Surrogate-model predictions

We ran ML-estimated HSE06 on Se on N's site next to a vacancy of Ga in hexagonal GaN (remark: shallow levels aren't counted) and found that its distance of the 0/-1 level below the conduction band is 1.55 eV.
We ran surrogate HSE06 on interstitial H next to an extra, interstitial Li atom in m-ZrO2 and found that its binding energy (attraction positive) for H_i(+1) + Li_i(+1) → H_i–Li_i(+2) is -0.04 eV.
We ran ML-estimated HSE06 on a complex of substitutional F on the P sublattice and O in place of one P atom in zinc-blende InP and found that its association energy for F_P(0) + O_P(+1) → F_P–O_P(+1) is 0.76 eV.
We ran estimated HSE06 on the P_Hf-Cu_i pair in baddeleyite-type HfO2 and found that its energy released by the reaction P_Hf(-1) + Cu_i(-1) → P_Hf–Cu_i(-2) is 2.1 eV.
When N(i) [0] in ZnS (space group F-43m) (zinc-blende) is calculated with ML-estimated r2SCAN, the migration enthalpy is 1.5 eV.
When the C_i-Co_i complex in beta-Ga2O3 (space group C2/m) is calculated with ML-predicted HSE06 (remark: shallow levels aren't counted), the position of the +4/+3 level above the VBM is 1.58 eV.
When Cd at a La site paired with Ga in place of one O atom in A-La2O3 is calculated with ML-predicted HSE06, the neutral-state association energy is 3.78 eV.
When the N-on-O substitution adjacent to N occupying one O site in rutile SnO2 is calculated with surrogate HSE06 (remark: shallow levels aren't counted), the (+4/+3) level measured from the valence band maximum is 1.19 eV.